Crystal	Theory	Shortest film–substrate distance [angstrom]
413 MAX phase AlTi$_4$N$_3$(0001) on a stannite Ag$_2$ZnSnS$_4$(001) substrate	ML-r²SCAN+rVV10	2.40
cubic ZnSe(110) on a rutile RuO$_2$(100) substrate	ML-r²SCAN+rVV10	1.96
CsCl-type TbZn(111) on a rhombohedral ScAlCO(10-11) substrate	ML-r²SCAN+rVV10	2.17
bcc Li(110) on a Sn$_{20}$Te$_7$(11-20) [R-3] substrate	ML-r²SCAN+rVV10	2.64
cubic TiN(100) on a zircon-type TaBO$_4$(110) substrate	ML-r²SCAN+rVV10	2.04
TaN(10-10) [P-6m2] on an orthorhombic AgCuS(110) substrate	ML-r²SCAN+rVV10	2.06
rhombohedral Ni$_3$Se$_2$(10-11) on a tetragonal SmSF(001) substrate	ML-r²SCAN+rVV10	2.35
cubic NaCl(100) on a rhombohedral RbSmSe$_2$(10-14) substrate	ML-r²SCAN+rVV10	2.92
rhombohedral Bi$_3$Se$_4$(0001) on a β-Mo$_2$N(001) substrate	ML-r²SCAN+rVV10	2.57
cubic PtSn$_2$(111) on a trigonal Hf$_2$N$_2$S(01-11) substrate, fit 3	ML-r²SCAN+rVV10	2.24
tetragonal Rb$_2$HgO$_2$(001) on a tetragonal MnGa(001) substrate	ML-r²SCAN+rVV10	2.61
AuCu3-type TmIn$_3$(100) on a monoclinic HfSe$_3$(001) substrate	ML-r²SCAN+rVV10	2.81
hexagonal Ti$_2$AlC(0001) on a spinel Mg$_2$GeO$_4$(111) substrate	ML-r²SCAN+rVV10	1.98
fcc Al(111) on an orthorhombic NiSi(001) substrate	ML-r²SCAN+rVV10	2.40
rhombohedral Y$_6$WO$_{12}$(01-12) on a cubic RuGe(100) substrate	ML-r²SCAN+rVV10	1.91
Fm-3m Pt(110) on Fm-3m LaS(100)	ML-r²SCAN+rVV10	2.54
Im-3m Li(100) on Fddd RuAl2(001)	ML-r²SCAN+rVV10	2.54
cubic ZnS(100) on an orthorhombic Zn$_2$SnO$_4$(010) [spinel (110)] substrate	ML-r²SCAN+rVV10	1.93
Pm-3m NbRh3(111) on R-3m Bi2Te3(0001)	ML-r²SCAN+rVV10	2.62
R-3m NaInSe2(10-14) on R-3c Ba3W2O9(11-23), fit 3	ML-r²SCAN+rVV10	2.21
bcc Mo(110) on a trigonal SrZn$_2$P$_2$(0001) substrate	ML-r²SCAN+rVV10	2.50
Fm-3m TiN(100) on Fd-3m Gd2Ti2O7(110)	ML-r²SCAN+rVV10	1.93
orthorhombic SrCaSn(001) on a rhombohedral NaErS$_2$(10-14) substrate, fit 2	ML-r²SCAN+rVV10	2.86
cubic GaN(100) on a monoclinic Mg$_3$P$_2$O$_8$(011) substrate	ML-r²SCAN+rVV10	1.90
tetragonal MoO$_2$(101) on a fcc Al(100) substrate, fit 4	ML-r²SCAN+rVV10	1.80
hexagonal Sc$_5$Ge$_3$(10-10) on an α-MoB(001) substrate	ML-r²SCAN+rVV10	2.22
P42/mnm RuO2(100) on P-421m BaS3(100)	ML-r²SCAN+rVV10	2.21
hexagonal Co(10-10) on a cubic InP(110) substrate	ML-r²SCAN+rVV10	2.19
fcc Ni(111) on a hexagonal CdSe(11-20) substrate, fit 4	ML-r²SCAN+rVV10	2.37
tetragonal FePd(001) on a C15 HfMo$_2$(100) substrate	ML-r²SCAN+rVV10	2.53
cubic ZrIr$_3$(110) on a tetragonal CuAlS$_2$(101) substrate, fit 2	ML-r²SCAN+rVV10	2.25
monoclinic Ir$_4$Si$_5$(001) on a rhombohedral NaInSe$_2$(11-20) substrate, fit 2	ML-r²SCAN+rVV10	2.36